Formula, Space group, System, Method, Remark, Result
NaTaxSb1−xO3 (x = 0.5)/YAlxSc1−xO3 (x = 0.75) heterojunction on BiAl0.75Sc0.25O3(001), -, -, an ML model of a dielectric-dependent hybrid + SOC, this method failed a lab check, conduction band offset ΔE_c (positive if lower in NaTa0.5Sb0.5O3) 2.01 eV
tetragonal Mo4TcBi4, I4/m, (110) face, ML-r2SCAN, -, ΔE_Cl* (r2SCAN) -0.86 eV
amorphous SiO2/HfO2 with an oxide layer of 50% Nd and 50% W, -, -, ML-r2SCAN, a learned potential made the glass; this method failed a lab check; the HfO2 is largely crystalline, change in threshold voltage -0.352 V
tetragonal Al2SiSe, I-42d, antisite selenium on the aluminum sublattice, ML-DD-RSH-CAM, further charges may be stable, trap level E_t − E_v (0/−1) 0.89 eV
amorphous Ni94B6, -, -, ML-r2SCAN, a learned potential made the glass, mass density 8.86 g cm⁻³
Ra(AsF6)2, P1, -, ML-r²SCAN+rVV10, -, effective hole mass 25.3 m_e
tetragonal MgIrGe, P4/nmm, -, ML-r2SCAN, -, predicted E_g 0.00 eV
Cs2LaUSe4, P2/m, "(100) surface, from the bulk band edges", ML-r²SCAN+rVV10, -, ionization energy 2.05 eV